Predictions of a model fitted to DFT for known or invented materials (not calculations).

## rhombohedral Ba2CuGe (barium copper germanide) in R3m, (11-20) facet
an ML model of the study of adsorption in HSE06+D4 (starting from r2SCAN's structures) results
adsorption energy of S by HSE06+D4: -2.86 eV

## Co13Mn3 in P-3, (0001) surface
ML-RPBE results
adsorption energy of C by RPBE: 1.84 eV

## cubic Si3P4 in P-43m, (110) facet
ML-RPBE results
adsorption energy of N by RPBE: 0.36 eV

## cubic Co2Zn3Si (cobalt zinc silicide) in Fd-3m, (110) facet
ML-r²SCAN results
adsorption energy of H by r2SCAN: -0.70 eV

## hexagonal YTa4S8 (yttrium tantalum sulfide) in P6_3/mmc, (10-10) facet
ML-r²SCAN results
adsorption energy of OH by r2SCAN: -2.32 eV

## NiAlP in F-43m, (100) surface
ML-r²SCAN results
adsorption energy of N by r2SCAN: -0.09 eV

## monoclinic V8Ga2P (vanadium gallium phosphide) in C2/m, (31-1) facet
an ML model of the study of adsorption in HSE06 (starting from r2SCAN's structures) results
adsorption energy of Cl by HSE06: -2.59 eV

## cubic intermetallic TiPtIr2 in F-43m, (110) facet
ML-RPBE results
adsorption energy of H by RPBE: -0.57 eV

## InGe in Fm-3m, (331) surface
ML-RPBE results
adsorption energy of H by RPBE: 0.23 eV

## orthorhombic intermetallic EuIrAu in Pnma, (101) facet
an ML model of the study of adsorption in HSE06 (starting from r2SCAN+rVV10's structures) results
adsorption energy of H by HSE06: -0.84 eV

## rhombohedral TiPdC2 (titanium palladium carbide) in R-3m, (10-14) facet
an ML model of the study of adsorption in HSE06 (starting from r2SCAN+rVV10's structures) results
adsorption energy of H by HSE06: -0.73 eV

## triclinic Co2O3 (cobalt oxide) in P1, (010) facet
an ML model of the study of adsorption in HSE06+D4 (starting from r2SCAN's structures) results
adsorption energy of H by HSE06+D4: -1.74 eV

## LaSiO3 in Cmcm, (011) surface
ML-r²SCAN results
adsorption energy of O by r2SCAN: -1.14 eV

## orthorhombic Ga2Sn2O3 (gallium tin oxide) in Cmm2, (010) facet
ML-RPBE results
adsorption energy of OH by RPBE: -0.06 eV

## DyZnO in P4/nmm, (101) surface
an ML model of the study of adsorption in HSE06+D4 (starting from r2SCAN's structures) results
adsorption energy of H by HSE06+D4: -0.55 eV

## IrPd7Mg2Sb6 in P-3m1, (10-10) surface
an ML model of the study of adsorption in HSE06 (starting from r2SCAN's structures) results
adsorption energy of CH3 by HSE06: 0.64 eV

## Ni3S4 in Pmmn, (001) surface
an ML model of the study of adsorption in HSE06 (starting from r2SCAN's structures) results
adsorption energy of S by HSE06: 0.71 eV

## orthorhombic intermetallic Dy3Rh3Cu in Cmcm, (021) facet
ML-RPBE results
adsorption energy of H by RPBE: -0.56 eV

## monoclinic intermetallic BaAlGa in C2/m, (001) facet
ML-RPBE results
adsorption energy of O by RPBE: -1.42 eV

## tetragonal La17S24 (lanthanum sulfide) in I-4, (101) facet
an ML model of the study of adsorption in HSE06 (starting from r2SCAN's structures) results
adsorption energy of H by HSE06: -0.89 eV

## triclinic In2Ga5Cu3Te10 (indium gallium copper telluride) in P-1, (001) facet
an ML model of the study of adsorption in HSE06 (starting from r2SCAN's structures) results
adsorption energy of H by HSE06: 0.55 eV

## NbZr4N in C2/c, (100) surface
ML-BEEF-vdW, on RPBE's structures results
adsorption energy of CO by BEEF-vdW: -3.47 eV

## tetragonal SrAl2Si (strontium aluminum silicide) in I-4m2, (112) facet
ML-RPBE results
adsorption energy of H by RPBE: -0.40 eV

## orthorhombic intermetallic La6PtGa5 in Cmmm, (010) facet
ML-r²SCAN results
adsorption energy of NH3 by r2SCAN: -0.74 eV